# Predictions of a model fitted to DFT for known or invented materials (not calculations)

* NaC5AsO [R3m], interstitial Na, in the growth that favours it most: ML-r2SCAN with HSE06 band edges (remark: further charges may be stable) energy of defect formation with the Fermi level at the gap centre 1.02 eV
* CrSiS3 bilayer: ML-r2SCAN+rVV10 (remark: this method failed a lab check) work of adhesion 0.270 J/m^2